Machine-learning estimates, not calculations

Task: estimate the ML-predicted r2SCAN+rVV10 result for Fddd Sc2Te3(001) on I-42d CdSnP2(110).
Answer: work of separation 1.01 J/m²

Task: estimate the ML-predicted r2SCAN+rVV10 result for an orthorhombic SrSnO3(010)/cubic PbTiO3(110) stack.
Answer: work of separation 1.57 J/m²

Task: estimate the ML-predicted r2SCAN+rVV10 result for a cubic ScSb(100)/cubic YNiBi(100) stack (remark: this method failed a lab check: work of separation).
Answer: work of separation 1.53 J/m²

Task: estimate the ML-predicted r2SCAN+rVV10 result for a body-centered cubic Mo(110)/orthorhombic ZrPtGe(001) stack.
Answer: work of separation 4.12 J/m²

Task: estimate the ML-predicted r2SCAN+rVV10 result for the Cu(111)–rutile-type SiO2(100) interface (remark: this method failed a lab check: a work of adhesion's change between two substrates).
Answer: work of separation 0.41 J/m²

Q: What does ML-predicted r2SCAN+rVV10 give for a cubic YNiBi(100)/cubic GaSb(110) stack?
A: The work of separation is 1.24 J/m².

Q: What does ML-predicted r2SCAN+rVV10 give for a cubic Laves phase PrMg2(100)/B1 LiF(100) stack (remark: this method failed a lab check: work of separation)?
A: The work of separation is 0.42 J/m².

Q: What does ML-predicted r2SCAN+rVV10 give for a β-DyH2(111)/CsCl-type ErMg(100) stack?
A: The work of separation is 1.6 J/m².